# A fitted model's guesses

Calculations on the point defect N$_{\mathrm{O}}$ in lanthanum oxide [P-3m1] with ML-DD-RSH-CAM (remark: further charges may be stable) yield a (1-/0) charge transition level above the VBM of 3.12 eV.
With ML-r2SCAN, we obtain for the TiTaN$_3$ (11-28) surface [P6$_3$/mmc] a ΔE_H$_2$O* (r2SCAN) of -0.99 eV.
With ML-r²SCAN+rVV10, we obtain for graphite/single-layer MoSSe (S side down) an unrelaxed W$_{sep}$ of 0.33 J/m^2.
With ML-r²SCAN with HSE06 band edges, we obtain for a V$_2$AlC/Ge(001) Schottky junction (remark: this method failed a lab check) an electron Schottky barrier of 0.52 eV.
With ML-DD-RSH-CAM, we obtain for the point defect Vac$_{\mathrm{P}}$ in Sr$_3$Al$_2$P$_4$ [C2/c] (remark: further charges may be stable) a (1-/0) charge transition level above the VBM of 1.85 eV.
Calculations on Au$_3$ZnSb$_2$ [I4/mmm] with ML-r2SCAN yield a bulk modulus B of 92 GPa.
With ML-r2SCAN, we obtain for In$_3$AsSe$_6$ [Pm] an electronic contribution to the dielectric constant from r2SCAN of 9.2.
With ML-r²SCAN+rVV10 with HSE06 band edges, we obtain for CaPtO$_3$(011) contacted by AlB2-type YSi$_2$(10-10), coincidence cell 2 (remark: this method failed a lab check) an electron Schottky barrier of 1.54 eV.
With ML-r²SCAN+rVV10, we obtain for Ba6Sb2AsN [P21/c] an effective mass of holes of 1.19 mₑ.
Calculations on the Zr impurity in Pt at T = 450 K with ML-r2SCAN yield a grain-boundary segregation free energy ΔG$_{seg}$ of -0.23 eV.
With ML-r2SCAN, we obtain for Gd$_4$InSnC$_2$ [P-6m2] a bulk modulus B of 74 GPa.
With ML-r2SCAN, we obtain for a dilute Y solute in niobium a solution energy referenced to the solute's elemental chemical potential of 1.49 eV.
Calculations on non-crystalline Si-H (18 at.% H, balance Si, density 2.412 g/cm³) with ML-r²SCAN+rVV10 (remark: a learned potential made the glass) yield a formation energy of 0.27 eV/atom.
With ML-r²SCAN+rVV10 with HSE06 band edges, we obtain for NbC(100)/single-layer BiOBr (remark: this method failed a lab check) an electron Schottky barrier of -0.55 eV.
With ML-r²SCAN+rVV10, we obtain for Ba$_2$LaYAg$_2$S$_3$O$_3$ [P-1] a bulk modulus B of 73 GPa.
Calculations on RbSnF3 [Pna21] with ML-r2SCAN yield a shear modulus of 7.3 GPa.